Surrogate-model predictions

wurtzite GaN (space group P63mc), vacancy of Ga next to interstitial Ni / ML-predicted HSE06 / pair binding energy for a Fermi level at the conduction band's bottom 2.32 eV
4H-SiC, single Li interstitial directly beside Lu occupying one C site / ML-predicted HSE06 / binding energy of the complex formed via Lu_C(0) + Li_i(+1) → Lu_C–Li_i(+1) 1 eV
rutile SnO2 (space group P42/mnm), nearest-neighbor pair of S replacing an O atom and Al substituting for Sn / surrogate HSE06 / binding energy (positive if they attract) (Al_Sn(-1) + S_O(+6) → Al_Sn–S_O(+5)) 3.7 eV
C (space group Fd-3m), Na_C substitutional defect paired with the F_i defect at nearest-neighbour distance / ML-estimated HSE06 / stabilization energy of the pair in Na_C(+2) + F_i(-1) → Na_C–F_i(+1) 4.23 eV
monoclinic ZrO2 (space group P21/c), Ag substituting for Zr in the first coordination shell of Ti at a site normally held by Zr / surrogate HSE06 / pair binding energy at total charge -4 -0.35 eV
zircon, ZrSiO4, one P atom in place of a host Zr atom and Hf substituting for Si on neighbouring sites / ML-estimated HSE06 / complex binding energy for total charge -3 0.84 eV
Hf0.5Zr0.5O2 in hafnia's polar orthorhombic form, with Hf and Zr in alternate (001) planes, Ga occupying one Hf site as a nearest neighbour of substitutional In on the Hf site / estimated HSE06 / binding energy associated with Ga_Hf(0) + In_Hf(0) → Ga_Hf–In_Hf(0) 0.84 eV
alpha-Al2O3, La substituting for Al and Sn on the Al sublattice side by side / ML-HSE06 / binding energy with the Fermi level at mid-gap 0.23 eV
HfO2 (space group Pca21), complex of a vacant O site and interstitial N / ML-HSE06 / binding energy associated with v_O(+2) + N_i(+1) → v_O–N_i(+3) 0.69 eV
β-Si3N4, one Be atom in place of a host Si atom adjacent to a vacancy left by a missing Si atom / ML-HSE06 / binding energy (positive if they attract) (Be_Si(-2) + v_Si(-3) → Be_Si–v_Si(-5)) -1.94 eV
rhombohedral LaAlO3, Ba_La-Be_Al pair / ML-estimated HSE06 / binding energy (positive if they attract) (Ba_La(-1) + Be_Al(-1) → Ba_La–Be_Al(-2)) -0.07 eV
silicon, complex of Au substituting for Si and the K interstitial at nearest-neighbour separation / ML-predicted HSE06 / binding energy of the complex formed via Au_Si(-1) + K_i(+1) + e⁻ → Au_Si–K_i(-1) 1.02 eV
germanium, N_Ge substitutional defect paired with the C interstitial at nearest-neighbour distance / estimated HSE06 / complex binding energy, N_Ge(0) + C_i(0) → N_Ge–C_i(0) 2.71 eV
zinc-blende GaAs (space group F-43m), Zn-on-Ga substitution with the Fe interstitial as its nearest neighbour / estimated HSE06 / association energy for Zn_Ga(-1) + Fe_i(0) → Zn_Ga–Fe_i(-1) 0.12 eV
β-Ga2O3, C atom occupying a Ga site next to Si on the Ga site / ML-predicted HSE06 / binding energy (positive if they attract) (C_Ga(+1) + Si_Ga(+1) + 2 e⁻ → C_Ga–Si_Ga(0)) 0.33 eV